At the ML-r²SCAN with HSE06's shift level, a-Y₀.₅₃Zn₀.₂₈Si₀.₁₉O₁.₄₅₅ (remark: a learned potential made the glass; this method failed a lab check) shows an estimated Tauc gap of 4.72 eV. According to ML-r²SCAN with HSE06's shift, a-SiCaOxNy (Si:Ca = 89:11, O:N = 49:51) (remark: a learned potential made the glass; this method failed a lab check) has an estimated Tauc gap of 5.10 eV.